Machine-learning estimates, not calculations

estimated r²SCAN+rVV10 gives titanium trialuminide (001) on bismuth oxyfluoride (001) (remark: this method failed a lab check: work of separation) an ideal work of separation of 1.5 J/m2.